Surrogate-model predictions

crystal & symmetry & case & method & migration barrier [eV] \\
\hline
SiC & F-43m & In migration by the vacancy mechanism, 3C, on C's site, paired with a vacancy of C, charge -1 & ML-estimated DFT-r2SCAN & 5.68 \\